Throughout this document, values are a machine-learned model's estimates of what the named functional would produce, not calculations or measurements. Some random noise has been added.

Our ML-estimated HSE06 estimate of the pairing energy (neutral defects, isolated defects minus complex) for the Sn vacancy complexed with an Y atom occupying a Sn lattice site in tetragonal tin monoxide is 0.67 eV.
The E_bind (energy cost of separating the pair) for neutral pair from neutral constituents that ML-estimated HSE06 assigns to Ni on Sn's site next to interstitial Ni in rutile SnO2 (P42/mnm) is about 2.6 eV.
The value we adopt for the ML-estimated HSE06 binding energy of the complex for neutral defects (positive if bound) of the Ni–F complex (NiB–FAs) in cubic boron arsenide is 1.7 eV.
The pairing energy (neutral defects, positive if bound) obtained with ML-estimated HSE06 for a pair made of Cd replacing Y and H replacing O (Cd_Y–H_O) in cubic Y₂O₃ (Ia3̄, cubic) is 1.5 eV.
The complex binding energy (neutral defects, positive if bound) for a nearest-neighbor N_i–S_i pair in AlAs, according to ML-estimated HSE06, is 1.0 eV.
ML-estimated HSE06 binding energy for neutral pair from neutral constituents (energy released on pairing) for Br on Sb's site next to F on Sb's site in zinc-blende GaSb (F-43m): 1.76 eV.
This section concerns vanadium incorporated on the B sublattice adjacent to an interstitial Ta atom in h-BN, whose binding energy (positive if they attract) (between neutral defects) in ML-estimated HSE06 is 1.9 eV.
Applied to a nearest-neighbor B_i–Mo_i pair in cubic diamond (carbon), ML-estimated HSE06 gives the binding energy (positive if they attract) (between neutral defects) as 4.2 eV.
Q: What is the ML-estimated HSE06 defect-pair binding energy (all species neutral, positive for attraction) for tin occupying one W site in the first coordination shell of the Be_W substitutional defect in 1L-WS₂? A: 1.6 eV.
Turning to La on Zn's site next to Pt on Zn's site in zinc-blende ZnSe (F-43m), the ML-estimated HSE06 binding energy (positive if they attract) (between neutral defects) amounts to 1.4 eV.
The ML-estimated HSE06 association energy (neutral pair from neutral constituents, isolated defects minus complex) for an iron atom occupying a silicon lattice site neighboring a tellurium atom occupying an oxygen lattice site (FeSi–TeO) in sinoite (Si$_2$N$_2$O) is 1.62 eV.
ML-estimated HSE06 E_bind (> 0 is attractive) for neutral defects for the cobalt–antimony complex (Co_i–Sb_Se) in 2H-WSe2: 1.3 eV.
The ML-estimated HSE06 functional places the binding energy (positive if they attract) (between neutral defects) for Sn on Zr's site next to interstitial Nb in ZrSiO4 (I41/amd) at 2.2 eV.
